compound & space group & functional & result \\
\hline
NbGa$_2$SbO$_8$ & P4/n & ML-r²SCAN, quasi-harmonic to first order & r²SCAN orientation-averaged coefficient of linear thermal expansion at 300 K 5 ppm/K \\
K$_6$CdO$_4$ & P6$_3$mc & ML-r²SCAN & mean linear CTE at 300 K 22 ppm/K \\
La4Sc2Te3P3 & R-3m & ML-r²SCAN, quasi-harmonic to first order & r²SCAN orientation-averaged coefficient of linear thermal expansion at 300 K 11 ppm/K \\
ThGe4Pt6 & P42/mmc & ML-r²SCAN & mean linear CTE at 300 K 11 ppm/K \\
Sr2Pd & P-1 & ML-r²SCAN+rVV10 & mean linear CTE at 300 K 16 ppm/K \\
Nb$_3$Pt$_2$Au$_3$ & R$\bar{3}$ & ML-r²SCAN, quasi-harmonic to first order & r²SCAN orientation-averaged coefficient of linear thermal expansion at 300 K 10 ppm/K \\
YBe2VN4 & I-42m & ML-r²SCAN, quasi-harmonic to first order & r²SCAN orientation-averaged coefficient of linear thermal expansion at 300 K 6 ppm/K \\
BiTaO4 & I41md & ML-r²SCAN, quasi-harmonic to first order & r²SCAN orientation-averaged coefficient of linear thermal expansion at 300 K 4 ppm/K \\
Rh$_5$Al & Cmmm & ML-r²SCAN, quasi-harmonic to first order & r²SCAN orientation-averaged coefficient of linear thermal expansion at 300 K 9 ppm/K \\
Li$_2$Al$_2$Se$_3$S & C2 & ML-r²SCAN & mean linear CTE at 300 K 9 ppm/K \\
TlCu2Al3O6 & I4cm & ML-r²SCAN, quasi-harmonic to first order & r²SCAN orientation-averaged coefficient of linear thermal expansion at 300 K 6 ppm/K \\
TiCr$_2$Ir$_3$ & P2$_1$/m & ML-r²SCAN & mean linear CTE at 300 K 8 ppm/K \\
Sc$_2$Cu$_{24}$Pt$_7$Au & P1 & ML-r²SCAN, quasi-harmonic to first order & r²SCAN orientation-averaged coefficient of linear thermal expansion at 300 K 13 ppm/K \\
La4Cu3O4Se4 & I4mm & ML-r²SCAN, quasi-harmonic to first order & r²SCAN orientation-averaged coefficient of linear thermal expansion at 300 K 14 ppm/K \\
Mn$_3$CBi & Pm$\bar{3}$m & ML-r²SCAN, quasi-harmonic to first order & r²SCAN orientation-averaged coefficient of linear thermal expansion at 300 K 14 ppm/K \\
V$_3$Ga & Pm$\bar{3}$n & ML-r²SCAN & mean linear CTE at 300 K 9 ppm/K \\
Ta2GeB & P63/mmc & ML-r²SCAN & mean linear CTE at 300 K 7 ppm/K \\
Cu$_{11}$Ga & P4/m & ML-r²SCAN & mean linear CTE at 300 K 15 ppm/K \\
LaB$_{14}$SeO$_{22}$ & R$\bar{3}$m & ML-r²SCAN, quasi-harmonic to first order & r²SCAN orientation-averaged coefficient of linear thermal expansion at 300 K 4 ppm/K \\
HfNi$_5$Sn$_7$GePt$_2$ & Cmcm & ML-r²SCAN, quasi-harmonic to first order & r²SCAN orientation-averaged coefficient of linear thermal expansion at 300 K 12 ppm/K \\
Dy$_3$CS$_2$ & C2/m & ML-r²SCAN & mean linear CTE at 300 K 9 ppm/K \\
Ba2RaSr3F12 & R-3m & ML-r²SCAN, quasi-harmonic to first order & r²SCAN orientation-averaged coefficient of linear thermal expansion at 300 K 19 ppm/K \\
BaCaMo3O11 & F-43m & ML-r²SCAN & mean linear CTE at 300 K 12 ppm/K \\
Ru$_3$Sc$_7$ & Im$\bar{3}$m & ML-r²SCAN & mean linear CTE at 300 K 10 ppm/K \\